Estimates, from a fitted model

compound | ML-estimated C33 [GPa]
Mg0.044Hf0.044Al0.912B0.1N0.9: 330
CsSrH3O3: 37
GeC: 410
NaNb(HO2)2: 100